Machine-learning estimates for possibly hypothetical materials (not calculations):

formula & method & remark & effective workfunction Φ$_{eff}$ [eV] \\
\hline
interface between crystalline NbPt and a-Al$_{2}$O$_{3}$ & ML-DFT-r2SCAN & a learned potential made the glass; this method failed a lab check & 4.52 \\